Estimates, from a fitted model

Table. ML-estimated atomic volume Ω [Å³].
As2 Si2 Zr5 = 18.59
CaC$_4$ON$_2$H$_4$Cl$_2$ = 12.92
Cd1 F5 Fe1 = 13.63
Ca8NbAs5Pb = 25.8
Ag5 B2 S5 = 18.58
Al1 N1 Ti3 = 13.91
Cr2 H4 Li1 N2 Na1 O6 = 10.56
Br6 C5 Ca1 O5 Ru2 = 23.6
B4 Br5 Ce4 = 23.0
Fe2 H9 N1 O11 V2 = 9.70
Er1 Fe3 Li6 O9 = 9.58
ScPS2O8 = 13.52
Eu1 F1 K1 Se1 = 24.7
Ca5 Ni15 Si4 = 14.31
Cs2 Hf1 Pt3 S6 = 25.6
SrAs2H14O12 (P21/c) = 9.79
Cs1 F7 K2 Si1 = 16.70
Fe3LaO8Pb2 (Pn-3m) = 13.17
Cu2 H2 O23 Te6 V4 = 12.87
SnPPdS6 = 21.7
Ir8 V1 = 14.02
CrS$_{0.6}$Se$_{0.4}$O$_4$ = 11.97
Cl2 Cu5 = 16.27
Bi4 Fe1 Se7 = 27.0